Surrogate-model predictions

At the ML-estimated r2SCAN+rVV10 level, cubic Na(100) deposited on orthorhombic Cu3Al(021) shows a work of separation of 1.34 J/m².